Neural-network predictions for materials that may not exist (not calculations).

When LiYF$_4$(101) covered by Ru(0001) is calculated with ML-r2SCAN+rVV10 (remark: this method failed a lab check), the work of separation is 0.56 J/m².
We ran ML-r²SCAN on the (110) surface plane of Y$_3$CdN [Imma] and found that its WF is 2.92 eV.
When Hg0.3125Mg0.6875Se/GaAs0.9375Sb0.0625 on ZnSe0.9375Te0.0625(110) is calculated with ML-HSE06 + spin-orbit coupling (remark: this method failed a lab check), the conduction band lineup (second layer measured from the first layer) is 0.18 eV.
When the junction between β-Al$_{0.75}$In$_{0.5}$Ga$_{0.75}$O$_3$ and β-Ga$_{0.75}$Al$_{1.25}$O$_3$, strained to β-Al$_{0.25}$Ga$_{1.75}$O$_3$ (010) is calculated with an ML model of a dielectric-dependent hybrid + spin-orbit coupling (remark: this method failed a lab check), the conduction band lineup (second layer measured from the first layer) is 1.40 eV.
When a crystalline MoAlN$_2$ gate electrode on amorphous HfSiO$_4$, with 4.5 O/nm² at the interface is calculated with ML-r²SCAN (remark: a learned potential made the glass), the unrelaxed W$_{ad}$ is 3.00 J/m².
We ran ML-r2SCAN+rVV10 with HSE06 band edges on a Zn(0001) contact to 1L-Sb$_2$Te$_3$ (remark: this method failed a lab check) and found that its n-type Schottky barrier is -0.18 eV.
We ran ML-r2SCAN+rVV10 with HSE06 band edges on a manganese atom occupying a molybdenum lattice site in MoO$_3$ [Pnma] (remark: further charges may be stable) and found that its trap level E$_t$ − E$_v$ (0/-1) is 2.34 eV.
We ran ML-r2SCAN+rVV10 on C12H12Br2O5S [P-1] and found that its effective mass of electrons is 6.8 m_0.
We ran ML-r²SCAN on the (20$\bar{1}$) surface plane of Fe$_8$Al$_2$Ge [C2/m] and found that its WF is 4.37 eV.
When Zn0.6875Cd0.3125S/GaAs on Al0.875Ga0.125As(001) is calculated with ML-HSE06 + spin-orbit coupling (remark: this method failed a lab check), the valence band lineup (first layer measured from the second layer) is -1.41 eV.
We ran ML-r2SCAN+rVV10 on the (11$\bar{2}$0) surface plane of NaBiSeS [R3m] and found that its surface energy is 0.63 J/m².
When the (111) surface plane of K$_2$TeCl$_6$ [Fm$\bar{3}$m] (from the bulk band edges) is calculated with ML-HSE06, the IP is 6.62 eV.
When NaInSb$_3$As [Pnma] is calculated with ML-r2SCAN+rVV10 (remark: without LO-TO splitting), the highest-frequency Γ mode without LO–TO splitting is 213 1/cm.
We ran ML-HSE06 + spin-orbit coupling on the junction between In$_{0.25}$Al$_{0.5625}$Ga$_{0.1875}$As and Al$_{0.4375}$In$_{0.5625}$As, strained to MgSe (001) (remark: this method failed a lab check) and found that its conduction band lineup (second layer measured from the first layer) is -0.21 eV.
We ran ML-r2SCAN with HSE06's shift on amorphous (WO$_3$)$_{0.582}$(In$_2$O$_3$)$_{0.284}$(Nb$_2$O$_5$)$_{0.135}$ (remark: a learned potential made the glass; this method failed a lab check) and found that its predicted Tauc bandgap E$_g$ is 4.04 eV.
When Ca$_3$SnS$_4$ [Pm] is calculated with ML-r²SCAN, the optical dielectric constant is 7.56.